Neural-network predictions for known or invented materials.

When Sc2GeO4 (Pm) is calculated with ML-r²SCAN+D4, the shear modulus is 52 GPa.
When the In0.6875Ga0.3125As/In0.25Al0.75P interface (substrate: GaAs(001)) is calculated with ML-HSE06 + SOC (remark: this method failed a lab check), the hole barrier from the first layer into the second is 1.05 eV.